Estimated by a model fitted to DFT

Calculations on diffusion of carbon-site scandium via carbon vacancies in 3C-carborundum (-1 charge state) with ML-estimated r²SCAN yield a migration barrier of 4.82 eV.
With ML-estimated r²SCAN, we obtain for interstitial nickel diffusion in corundum aluminium oxide (+1 charge state) a migration barrier of 2.05 eV.
With ML-r²SCAN, we obtain for interstitial hafnium diffusion in monoclinic zirconium oxide (+3 charge state) a migration barrier of 2.34 eV.